Estimated by a model fitted to DFT

According to estimated HSE06, Sc on the Hf sublattice as a nearest neighbour of one Na atom in an interstitial position in ferroelectric orthorhombic HfO2 has a neutral-state association energy of 5.44 eV.

At the estimated HSE06 hybrid DFT level, Se replacing Si neighboring vanadium replacing Si in 4H-silicon carbide (remark: shallow levels aren't counted) shows a donor ionization energy (1+/0) of 0.92 eV.

According to estimated HSE06, one Be atom in place of a host Al atom and the Mg_Al substitutional defect side by side in α-Al2O3 (R-3c) has a binding energy (positive if they attract) (Be_Al(+2) + Mg_Al(0) → Be_Al–Mg_Al(+2)) of 0.5 eV.

At the ML-HSE06 level, the Ge_Ga-Cr_i complex in wurtzite GaN shows an energy gain upon Ge_Ga(+1) + Cr_i(+3) → Ge_Ga–Cr_i(+4) of -1.59 eV.